# Machine-learning estimates (not first-principles results)

an ML model of a dielectric-dependent hybrid + spin-orbit coupling run on Sr0.5Pb0.5TiO3/SrSn0.75Ti0.25O3 on LSAT(001) (remark: this method failed a lab check) finished: ΔEc (SrSn₀.₇₅Ti₀.₂₅O₃ relative to Sr₀.₅Pb₀.₅TiO₃) = 1.37 eV
an ML model of a dielectric-dependent hybrid + spin-orbit coupling run on junction between β-Ga₁.₂₅Al₀.₇₅O₃ and β-Ga₁.₇₅In₀.₂₅O₃, pseudomorphic on β-Al₀.₅Ga₁.₅O₃(001) (remark: this method failed a lab check) finished: ΔEc (β-In₀.₂₅Ga₁.₇₅O₃ relative to β-Al₀.₇₅Ga₁.₂₅O₃) = -0.86 eV
an ML model of a dielectric-dependent hybrid + spin-orbit coupling run on junction between Ag₀.₅Na₀.₅NbO₃ and SrGeO₃, pseudomorphic on Na₀.₅Ag₀.₅SbO₃(001) (remark: this method failed a lab check) finished: ΔEc (SrGeO₃ relative to Na₀.₅Ag₀.₅NbO₃) = -0.81 eV
an ML model of a dielectric-dependent hybrid + spin-orbit coupling run on β-Al1.25In0.25Ga0.5O3/β-Al0.75In0.25GaO3 on β-In0.25Ga1.75O3(010) (remark: this method failed a lab check) finished: ΔEc (β-Al₀.₇₅In₀.₂₅GaO₃ relative to β-Al₁.₂₅In₀.₂₅Ga₀.₅O₃) = -0.22 eV
an ML model of a dielectric-dependent hybrid + spin-orbit coupling run on junction between SrTi₀.₇₅Hf₀.₂₅O₃ and Ag₀.₅K₀.₅NbO₃, pseudomorphic on La₀.₅Y₀.₅Ga₀.₂₅Sc₀.₇₅O₃(001) (remark: this method failed a lab check) finished: ΔEc (K₀.₅Ag₀.₅NbO₃ relative to SrHf₀.₂₅Ti₀.₇₅O₃) = -0.64 eV
an ML model of a dielectric-dependent hybrid + spin-orbit coupling run on junction between Ba₀.₅Sr₀.₅Zr₀.₂₅Hf₀.₇₅O₃ and Ca₀.₅Ba₀.₅SnO₃, pseudomorphic on KTaO₃(001) (remark: this method failed a lab check) finished: ΔEc (Ba₀.₅Ca₀.₅SnO₃ relative to Ba₀.₅Sr₀.₅Zr₀.₂₅Hf₀.₇₅O₃) = -1.90 eV
an ML model of a dielectric-dependent hybrid + spin-orbit coupling run on junction between β-Ga₁.₇₅In₀.₂₅O₃ and β-Ga₁.₂₅Al₀.₇₅O₃, pseudomorphic on β-Al₁.₂₅Ga₀.₇₅O₃(−201) (remark: this method failed a lab check) finished: ΔEc (β-Al₀.₇₅Ga₁.₂₅O₃ relative to β-In₀.₂₅Ga₁.₇₅O₃) = 0.77 eV
an ML model of a dielectric-dependent hybrid + spin-orbit coupling run on PbZr0.5Ge0.5O3/CaSnO3 on BaTiO3(001) (remark: this method failed a lab check) finished: ΔEc (CaSnO₃ relative to PbZr₀.₅Ge₀.₅O₃) = 0.13 eV
an ML model of a dielectric-dependent hybrid + spin-orbit coupling run on junction between KTaO₃ and Ag₀.₅K₀.₅NbO₃, pseudomorphic on PbZr₀.₇₅Sn₀.₂₅O₃(001) (remark: this method failed a lab check) finished: ΔEc (K₀.₅Ag₀.₅NbO₃ relative to KTaO₃) = -0.61 eV
an ML model of a dielectric-dependent hybrid + spin-orbit coupling run on junction between β-Al₀.₅In₀.₂₅Ga₁.₂₅O₃ and β-In₀.₅Al₁.₅O₃, pseudomorphic on β-Al₀.₅Ga₁.₅O₃(010) (remark: this method failed a lab check) finished: ΔEc (β-Al₁.₅In₀.₅O₃ relative to β-Al₀.₅In₀.₂₅Ga₁.₂₅O₃) = 0.57 eV
an ML model of a dielectric-dependent hybrid + spin-orbit coupling run on junction between Pb₀.₅Sr₀.₅HfO₃ and Ba₀.₅Pb₀.₅Hf₀.₇₅Ti₀.₂₅O₃, pseudomorphic on Ba₀.₅Pb₀.₅TiO₃(001) (remark: this method failed a lab check) finished: ΔEc (Ba₀.₅Pb₀.₅Hf₀.₇₅Ti₀.₂₅O₃ relative to Sr₀.₅Pb₀.₅HfO₃) = -0.61 eV
an ML model of a dielectric-dependent hybrid + spin-orbit coupling run on junction between Bi₀.₅Y₀.₅ScO₃ and Sr₀.₅Ba₀.₅TiO₃, pseudomorphic on CaZrO₃(001) (remark: this method failed a lab check) finished: ΔEc (Ba₀.₅Sr₀.₅TiO₃ relative to Y₀.₅Bi₀.₅ScO₃) = -1.54 eV
an ML model of a dielectric-dependent hybrid + spin-orbit coupling run on junction between SrGe₀.₂₅Ti₀.₇₅O₃ and LaScO₃, pseudomorphic on PrScO₃(001) (remark: this method failed a lab check) finished: ΔEc (LaScO₃ relative to SrTi₀.₇₅Ge₀.₂₅O₃) = 2.45 eV
an ML model of a dielectric-dependent hybrid + spin-orbit coupling run on junction between β-Ga₁.₅Al₀.₅O₃ and β-Al₀.₅In₀.₂₅Ga₁.₂₅O₃, pseudomorphic on β-In₀.₂₅Ga₁.₇₅O₃(−201) (remark: this method failed a lab check) finished: ΔEc (β-Al₀.₅In₀.₂₅Ga₁.₂₅O₃ relative to β-Al₀.₅Ga₁.₅O₃) = -0.01 eV
an ML model of a dielectric-dependent hybrid + spin-orbit coupling run on junction between LaAlO₃ and NaTaO₃, pseudomorphic on LaAlO₃(001) (remark: this method failed a lab check) finished: ΔEc (NaTaO₃ relative to LaAlO₃) = -1.41 eV
an ML model of a dielectric-dependent hybrid + spin-orbit coupling run on junction between NaSbO₃ and KTaO₃, pseudomorphic on CaTiO₃(001) (remark: this method failed a lab check) finished: ΔEc (KTaO₃ relative to NaSbO₃) = 0.66 eV
an ML model of a dielectric-dependent hybrid + spin-orbit coupling run on β-Al0.75Ga1.25O3/β-Al0.25In0.25Ga1.5O3 on β-Al1.25Ga0.75O3(010) (remark: this method failed a lab check) finished: ΔEc (β-Al₀.₂₅In₀.₂₅Ga₁.₅O₃ relative to β-Al₀.₇₅Ga₁.₂₅O₃) = -0.90 eV
an ML model of a dielectric-dependent hybrid + spin-orbit coupling run on LaAl0.25Lu0.75O3/SrSnO3 on LaGaO3(001) (remark: this method failed a lab check) finished: ΔEc (SrSnO₃ relative to LaAl₀.₂₅Lu₀.₇₅O₃) = -2.93 eV
an ML model of a dielectric-dependent hybrid + spin-orbit coupling run on junction between AgNbO₃ and K₀.₅Na₀.₅Ta₀.₂₅Nb₀.₇₅O₃, pseudomorphic on BiAl₀.₇₅Lu₀.₂₅O₃(001) (remark: this method failed a lab check) finished: ΔEc (K₀.₅Na₀.₅Ta₀.₂₅Nb₀.₇₅O₃ relative to AgNbO₃) = 0.16 eV
an ML model of a dielectric-dependent hybrid + spin-orbit coupling run on PbSnO3/PbTiO3 on KTaO3(001) (remark: this method failed a lab check) finished: ΔEc (PbTiO₃ relative to PbSnO₃) = -0.19 eV
an ML model of a dielectric-dependent hybrid + spin-orbit coupling run on junction between AgTaO₃ and Y₀.₅Bi₀.₅Sc₀.₂₅In₀.₇₅O₃, pseudomorphic on LaScO₃(001) (remark: this method failed a lab check) finished: ΔEc (Y₀.₅Bi₀.₅Sc₀.₂₅In₀.₇₅O₃ relative to AgTaO₃) = 1.20 eV
an ML model of a dielectric-dependent hybrid + spin-orbit coupling run on SrSn0.75Ti0.25O3/LaScO3 on KTa0.5Nb0.5O3(001) (remark: this method failed a lab check) finished: ΔEc (LaScO₃ relative to SrSn₀.₇₅Ti₀.₂₅O₃) = 1.40 eV
an ML model of a dielectric-dependent hybrid + spin-orbit coupling run on junction between Ba₀.₅Pb₀.₅Hf₀.₂₅Ti₀.₇₅O₃ and PbSnO₃, pseudomorphic on SrTiO₃(001) (remark: this method failed a lab check) finished: ΔEc (PbSnO₃ relative to Ba₀.₅Pb₀.₅Hf₀.₂₅Ti₀.₇₅O₃) = 0.31 eV
an ML model of a dielectric-dependent hybrid + spin-orbit coupling run on junction between Pb₀.₅Sr₀.₅SnO₃ and BaTiO₃, pseudomorphic on SrTiO₃(001) (remark: this method failed a lab check) finished: ΔEc (BaTiO₃ relative to Sr₀.₅Pb₀.₅SnO₃) = -0.55 eV
an ML model of a dielectric-dependent hybrid + spin-orbit coupling run on Ba0.5Pb0.5TiO3/BaTiO3 on KTaO3(001) (remark: this method failed a lab check) finished: ΔEc (BaTiO₃ relative to Ba₀.₅Pb₀.₅TiO₃) = 0.02 eV
an ML model of a dielectric-dependent hybrid + spin-orbit coupling run on SrZrO3/KNbO3 on YLuO3(001) (remark: this method failed a lab check) finished: ΔEc (KNbO₃ relative to SrZrO₃) = -2.55 eV
an ML model of a dielectric-dependent hybrid + spin-orbit coupling run on junction between β-Ga₁.₇₅Al₀.₂₅O₃ and β-Ga₂O₃, pseudomorphic on β-Al₀.₅In₀.₅GaO₃(001) (remark: this method failed a lab check) finished: ΔEc (β-Ga₂O₃ relative to β-Al₀.₂₅Ga₁.₇₅O₃) = -0.18 eV
an ML model of a dielectric-dependent hybrid + spin-orbit coupling run on PbZrO3/LaScO3 on Ba0.5Ca0.5ZrO3(001) (remark: this method failed a lab check) finished: ΔEc (LaScO₃ relative to PbZrO₃) = 1.94 eV
an ML model of a dielectric-dependent hybrid + spin-orbit coupling run on CaZr0.5Hf0.5O3/SrSnO3 on CaZr0.5Hf0.5O3(001) (remark: this method failed a lab check) finished: ΔEc (SrSnO₃ relative to CaZr₀.₅Hf₀.₅O₃) = -2.31 eV
an ML model of a dielectric-dependent hybrid + spin-orbit coupling run on junction between NaSb₀.₂₅Ta₀.₇₅O₃ and AgSb₀.₇₅Nb₀.₂₅O₃, pseudomorphic on BiAl₀.₂₅Sc₀.₇₅O₃(001) (remark: this method failed a lab check) finished: ΔEc (AgNb₀.₂₅Sb₀.₇₅O₃ relative to NaTa₀.₇₅Sb₀.₂₅O₃) = -1.49 eV
an ML model of a dielectric-dependent hybrid + spin-orbit coupling run on SrHf0.75Ti0.25O3/Ba0.5Sr0.5Zr0.75Sn0.25O3 on LaScO3(001) (remark: this method failed a lab check) finished: ΔEc (Ba₀.₅Sr₀.₅Zr₀.₇₅Sn₀.₂₅O₃ relative to SrHf₀.₇₅Ti₀.₂₅O₃) = 0.93 eV
an ML model of a dielectric-dependent hybrid + spin-orbit coupling run on junction between KTaO₃ and NaNbO₃, pseudomorphic on SrTiO₃(001) (remark: this method failed a lab check) finished: ΔEc (NaNbO₃ relative to KTaO₃) = -0.28 eV